Approximate values from a learned model (not simulated directly):

ML-DFT (r2SCAN) run on BaY2F8 (C2/m) finished: isotopically pure average lattice thermal conductivity at room temperature (r2SCAN, BTE) = 2.78 W/(m·K)
ML-r²SCAN, quasi-harmonic to first order run on Pd-Ir-Ba compound Pd₂IrBa₃ (R3̄m) finished: direction-averaged linear expansion coefficient α_L(300 K) computed with the r2SCAN functional = 14.5 10⁻⁶/K
ML-r²SCAN+rVV10 run on R3̄m GeSb₂Te₄(0001) on I4₁/amd TiO₂(112) (remark: this method failed a lab check) finished: interface separation energy = 0.26 J/m^2
ML-r²SCAN+U run on Cs₂NaMoF₆ (cesium sodium molybdenum fluoride) (Fm3̄m), (111) face finished: ionization potential (IP) = 3.51 eV
ML-r²SCAN+rVV10 run on Mg9In14GeS32 (P1) finished: CBM effective mass = 0.29 m0
ML-DFT (r2SCAN) run on Al9Fe4Co2Pt3 (I4/mmm) finished: shear modulus = 100 GPa
ML-DFT (r2SCAN) run on MgPd9Zn2 (P4/mmm) finished: bulk resistivity at room temperature = 18.8 μΩ cm
ML-hybrid DFT (HSE06) run on Mg₅SSe₄ (Immm), Br atom occupying a Se lattice site (Br_Se) (remark: further charges may be stable) finished: E(+/0) - E_VBM = 2.72 eV
ML-DFT (r2SCAN) run on Gd-Cu-Ni-Sn compound Gd₄CuNi₇Sn₄ (P3̄1m), neutral vacant Ni site (Va_Ni), Ni-rich finished: formation enthalpy = 0.42 eV
ML-DFT (r2SCAN) run on Mg₂N₃Sb (Cmc2₁), neutral vacant N site (Va_N), N-rich finished: formation enthalpy = 1.58 eV
ML-r²SCANh run on LaIn₃O₆ (lanthanum indium oxide) (P222₁) (remark: without LO-TO splitting) finished: highest optical phonon frequency at Γ = 639 1/cm
ML-DFT (r2SCAN) run on MgSc₇V₈C₁₆ (magnesium scandium vanadium carbide) (P4̄3m) finished: bulk modulus B = 217 GPa
ML-r²SCAN with HSE06 band edges run on BFeNi₂O₅ (Pbam), vacant O site (Va_O) (remark: further charges may be stable) finished: E(+/0) - E_VBM = 1.91 eV
ML-r²SCAN+rVV10 run on amorphous Ta46Al29Hf25 oxide (remark: a learned potential made the glass) finished: energy of formation = -3.24 eV atom⁻¹
ML-r²SCAN+rVV10 run on Cr2SiS4 (C2/m) finished: CBM effective mass = 0.96 m0
ML-r²SCAN+rVV10 run on Li2TeSF4 (Cmcm) finished: estimated band gap = 3.51 eV
ML-r²SCAN with HSE06's shift run on amorphous As55Sb13Se32 (remark: a learned potential made the glass; this method failed a lab check) finished: estimated band gap energy by the Tauc method = 0.98 eV
ML-r²SCAN+rVV10 run on TmPtTe (F-43m), (100) surface finished: γ_surf = 0.76 J/m^2
ML-hybrid DFT (HSE06) run on AsS₃Sc (Pnma), Mn atom occupying a Sc lattice site (Mn_Sc) (remark: further charges may be stable) finished: E(0/−) - E_VBM = 0.66 eV
ML-DFT (r2SCAN) run on La-Cu-Ag-Pd compound LaCu₁₆Ag₃Pd₄ (F4̄3m) finished: bulk modulus B = 143 GPa
ML-DFT (r2SCAN) run on Mg₆NSb₂ (C2/m), (401̄) face finished: electron work function = 3.58 eV
ML-hybrid DFT (HSE06) run on AlF3 (Cmcm), O on F's site (remark: further charges may be stable) finished: E(0/−) - E_VBM = 5.19 eV
ML-DFT (r2SCAN) run on Pb₂Ti₃O₈ (lead titanium oxide) (Cm) finished: electronic contribution to the dielectric constant = 6.07
ML-HSE06 + spin-orbit coupling run on In0.1875Ga0.8125Sb/In0.125Al0.625Ga0.25As0.4375Sb0.5625 on GaSb(001) (remark: this method failed a lab check) finished: electron barrier from In₀.₁₈₇₅Ga₀.₈₁₂₅Sb into In₀.₁₂₅Al₀.₆₂₅Ga₀.₂₅As₀.₄₃₇₅Sb₀.₅₆₂₅ = 0.27 eV
an ML model of a dielectric-dependent hybrid + spin-orbit coupling run on AgNb₀.₅Ta₀.₅O₃/Pb₀.₅Ca₀.₅ZrO₃ heterojunction, coherently strained to (001)-oriented CaTiO₃ (remark: this method failed a lab check) finished: hole barrier from AgTa₀.₅Nb₀.₅O₃ into Ca₀.₅Pb₀.₅ZrO₃ = -0.40 eV
an ML model of a dielectric-dependent hybrid + spin-orbit coupling run on Ba0.5Sr0.5Ti0.5Ge0.5O3/KTaO3 on Ca0.5Pb0.5Zr0.5Ge0.5O3(001) (remark: this method failed a lab check) finished: hole barrier from Ba₀.₅Sr₀.₅Ti₀.₅Ge₀.₅O₃ into KTaO₃ = 0.32 eV
ML-hybrid DFT (HSE06) run on CrGe₂LiO₆ pyroxene, (101̄) face, from the bulk band edges finished: ionization potential (IP) = 8.03 eV
ML-r²SCAN+rVV10 with HSE06 band edges run on Fm3̄m PbS(100)/P4₂/mmc PtS(001) heterojunction, lattice match 2 finished: hole barrier from PbS into PtS = 1.00 eV
ML-hybrid DFT (HSE06) run on Cr₃O₁₂SbW₂ (P1̄) finished: estimated band gap = 1.37 eV
ML-DFT (r2SCAN) run on ScWN3 (P21/m) finished: electronic contribution to the dielectric constant = 7.42
ML-DFT (r2SCAN) run on La4Ga2SiAg2Ge (P21/m) finished: estimated band gap = 0.00 eV
an ML model of a dielectric-dependent hybrid + spin-orbit coupling run on BiScO₃/Pb₀.₅Sr₀.₅TiO₃ heterojunction, coherently strained to (001)-oriented BaTiO₃ (remark: this method failed a lab check) finished: hole barrier from BiScO₃ into Sr₀.₅Pb₀.₅TiO₃ = -0.14 eV